Predictions of a model fitted to DFT (not calculations):

Cr₂MgNaF₁₃ [P2₁] by ML-r2SCAN+rVV10 shifted to the HSE06 gap => refractive index at 589 nm 1.7
BiRbAs₂S₇ [P2₁/c] by ML-r2SCAN shifted to the HSE06 gap + spin-orbit coupling => refractive index at 589 nm 2.9
CsInSeO6 [C2/m] by ML-r2SCAN shifted to the HSE06 gap => refractive index at 589 nm 1.7
Ga₅PdY₃O₁₄ [P321] by ML-r2SCAN shifted to the HSE06 gap => refractive index at 589 nm 2.0
CsCrH2F6 [C2/c] by ML-r2SCAN+U shifted to the HSE06 gap => refractive index at 589 nm 1.5
ThBaRb₂S₄ [P2/m] by ML-r2SCAN+rVV10 shifted to the HSE06 gap => refractive index at 589 nm 2.2
C₄H₄N₆O₂ [C2/c] by ML-r2SCAN+rVV10 shifted to the HSE06 gap => refractive index at 589 nm 1.9
MoBi₃InPuO₁₁ [P2₁2₁2₁] by ML-r2SCAN+rVV10 shifted to the HSE06 gap => refractive index at 589 nm 2.4
Li₂PTlF₈ [C2] by ML-r2SCAN shifted to the HSE06 gap => refractive index at 589 nm 1.5
Mo₃HfCs₂O₁₂ [C2/c] by ML-r2SCAN shifted to the HSE06 gap => refractive index at 589 nm 1.9
PaYBa₂O₆ [R-3] by ML-r2SCAN shifted to the HSE06 gap => refractive index at 589 nm 1.9
C₁₃H₂₀Cl₂N₄Cu [P-1] by ML-r2SCAN+rVV10 shifted to the HSE06 gap => refractive index at 589 nm 1.7
AlLiY₂S₅ [Cmc2₁] by ML-r2SCAN shifted to the HSE06 gap => refractive index at 589 nm 2.5
CrGd₂SbO₇ [Imma] by ML-r2SCAN+U shifted to the HSE06 gap => refractive index at 589 nm 2.1
BaS₂ [C2/c] by ML-r2SCAN+rVV10 shifted to the HSE06 gap => refractive index at 589 nm 2.3
NiLi₂SiO₄ [Pc] by ML-r2SCAN+U shifted to the HSE06 gap => refractive index at 589 nm 1.7
NiV₂As₁₂O₃₀ [Fmmm] by ML-r2SCAN+U shifted to the HSE06 gap => refractive index at 589 nm 2.0
SnSr₂SbP [Cmc2₁] by ML-r2SCAN+rVV10 shifted to the HSE06 gap => refractive index at 589 nm 4.2
Ca3LaAs3 [Pnma] by ML-r2SCAN shifted to the HSE06 gap => refractive index at 589 nm 3.8
C₅H₅N₅ [P2₁/c] by ML-r2SCAN+rVV10 shifted to the HSE06 gap => refractive index at 589 nm 1.8
PdUMgLi₂O₆ [Cmmm] by ML-r2SCAN shifted to the HSE06 gap => refractive index at 589 nm 2.2
C8H11CoF4N6O2 [P-1] by ML-r2SCAN+rVV10 shifted to the HSE06 gap => refractive index at 589 nm 1.7
Y₃BSe₆ [Cmc2₁] by ML-r2SCAN shifted to the HSE06 gap => refractive index at 589 nm 2.9
GaSiAs₃ [Pnma] by ML-r2SCAN shifted to the HSE06 gap => refractive index at 589 nm 4.7
NaTaWS4 [Pmmn] by ML-r2SCAN shifted to the HSE06 gap => refractive index at 589 nm 3.8
GaInGeF₆ [P3m1] by ML-r2SCAN+rVV10 shifted to the HSE06 gap => refractive index at 589 nm 1.8
CeMgTlF₆ [P4₂nm] by ML-r2SCAN+U shifted to the HSE06 gap => refractive index at 589 nm 1.5
Sn₂Mg₆Ge [Pm] by ML-r2SCAN shifted to the HSE06 gap => refractive index at 589 nm 5.9
Mo₃Pt₂O₈ [P6₃mc] by ML-r2SCAN+U shifted to the HSE06 gap => refractive index at 589 nm 3.4
Sc3PO3 [C2/m] by ML-r2SCAN shifted to the HSE06 gap => refractive index at 589 nm 3.1
ZnMgF₄ [P2₁/c] by ML-r2SCAN shifted to the HSE06 gap => refractive index at 589 nm 1.4
C₃₀H₃₆Te₄ [P-1] by ML-r2SCAN+rVV10 shifted to the HSE06 gap => refractive index at 589 nm 2.2